Machine-learning estimates, not calculations

When P4₁32 Nb₃Al₂C(110) on R3̄m RbYS₂(0001) is calculated with ML-r²SCAN+rVV10 (remark: this method failed a lab check: work of separation), the work of separation is 0.38 J/m².

When Pmn2₁ AgCu₂PS₄(010) on Pnma GeSe(100) is calculated with ML-r²SCAN+rVV10, the work of separation is 0.33 J/m².

We ran ML-r²SCAN+rVV10 on P6₃/mmc Co(101̄0) on Pnma NdBO₃(100) (remark: this method failed a lab check: work of separation) and found that its work of separation is 1.42 J/m².

When P6/mmm ThNi₂(0001) on Fm3̄m Pb(100) is calculated with ML-r²SCAN+rVV10, the work of separation is 2.38 J/m².

We ran ML-r²SCAN+rVV10 on Pm3̄m YMg(100) on R3̄m Bi(0001) and found that its work of separation is 1.82 J/m².

When the Co(0001)/GaPO₄(011̄2) interface is calculated with ML-r²SCAN+rVV10 (remark: this method failed a lab check: a work of adhesion's change between two substrates), the work of separation is 1.37 J/m².

We ran ML-r²SCAN+rVV10 on F4̄3m ScNiSb(110) on I4̄2d CdSnP₂(110) and found that its work of separation is 2.16 J/m².

We ran ML-r²SCAN+rVV10 on Fm3̄m Au(110) on P4₂/nmc ZrO₂(100) (remark: this method failed a lab check: work of separation) and found that its work of separation is 1.01 J/m².

When Pn3̄m Ag₂O(100) on Fd3̄m Si(111) is calculated with ML-r²SCAN+rVV10, the work of separation is 3.72 J/m².

We ran ML-r²SCAN+rVV10 on Pm3̄m YPt₃(100) on Fm3̄m LaTe(100) and found that its work of separation is 2.82 J/m².

We ran ML-r²SCAN+rVV10 on the Ti(0001)/CoSi(001) interface (remark: this method has passed no lab check, and failed one on pairs that react) and found that its work of separation is 4.62 J/m².

When Pm3̄m SmRh(111) on Pm3̄m RuAl(100) is calculated with ML-r²SCAN+rVV10, the work of separation is 4.52 J/m².

When Fm3̄m Pd(110) on Pnnm CuSe₂(001) is calculated with ML-r²SCAN+rVV10, the work of separation is 2.52 J/m².

We ran ML-r²SCAN+rVV10 on C2/m Ni₃Sn₄(001) on Fm3̄m Pd(110) and found that its work of separation is 3.6 J/m².

We ran ML-r²SCAN+rVV10 on Cmc2₁ K₂S₃(110) on Pnma Li₃PO₄(100) and found that its work of separation is 0.32 J/m².

We ran ML-r²SCAN+rVV10 on the Ce(001)/Li₃PO₄(010) interface (remark: this method failed a lab check: a work of adhesion's change between two substrates) and found that its work of separation is 0.71 J/m².

When P6/mmm CoSn(0001) on P6₃/mmc Hf₃Al₃C₅(0001) is calculated with ML-r²SCAN+rVV10, the work of separation is 3.3 J/m².

We ran ML-r²SCAN+rVV10 on Im3̄m Nb(111) on P6₃/mcm Sc₅Si₃(0001) and found that its work of separation is 3.85 J/m².

We ran ML-r²SCAN+rVV10 on Fd-3m YIr2(110) on Fm-3m PtIn2(110) and found that its work of separation is 2.98 J/m².

When I4/mmm K₂UO₄(001) on F4̄3m YPtSb(100) is calculated with ML-r²SCAN+rVV10, the work of separation is 0.42 J/m².

When Fm3̄m TbAs(100) on I4₁/a BaMoO₄(001) is calculated with ML-r²SCAN+rVV10 (remark: this method failed a lab check: work of separation), the work of separation is 0.94 J/m².

When P2₁/m NbSe₃(101̄) on P6₃mc CdSe(112̄0) is calculated with ML-r²SCAN+rVV10 (remark: this method failed a lab check: work of separation), the work of separation is 0.27 J/m².

When Pm3̄m RuAl(111) on F4̄3m CuI(111)B is calculated with ML-r²SCAN+rVV10 (remark: this method failed a lab check: work of separation), the work of separation is 2.05 J/m².

We ran ML-r²SCAN+rVV10 on Fm3̄m Cu(111) on P6₃/mmc BaAgSb(0001) (remark: this method failed a lab check: work of separation) and found that its work of separation is 0.82 J/m².

When Pm3̄m BaNbO₃(100) on Pn3̄m Ag₂O(100) is calculated with ML-r²SCAN+rVV10 (remark: this method failed a lab check: work of separation), the work of separation is 3.26 J/m².

When R3m RbIO₃(112̄0) on Pnma Ca₂Sn(100) is calculated with ML-r²SCAN+rVV10, the work of separation is 1.27 J/m².

When P6̄c2 BaTiSi₃O₉(0001) on P6₃mc GaN(0001)A is calculated with ML-r²SCAN+rVV10, the work of separation is 2.54 J/m².

We ran ML-r²SCAN+rVV10 on Pnma Pt₂Ge₃(100) on P4/mmm MnPd(110) and found that its work of separation is 2.71 J/m².

We ran ML-r²SCAN+rVV10 on C2/m TaSb₂(001) on F4̄3m CdTe(110) (remark: this method failed a lab check: work of separation) and found that its work of separation is 1.12 J/m².

When I4/mcm Co2B(211) on I4/m Nb5Te4(110) is calculated with ML-r²SCAN+rVV10, the work of separation is 1.89 J/m².

We ran ML-r²SCAN+rVV10 on Pm3̄n Nb₃Pt(110) on Pbcn Rh₂O₃(001) (remark: this method failed a lab check: work of separation) and found that its work of separation is 5.33 J/m².

We ran ML-r²SCAN+rVV10 on P6/mmm ThNi₂(101̄1) on Pm3̄m MgPd(110) and found that its work of separation is 2.4 J/m².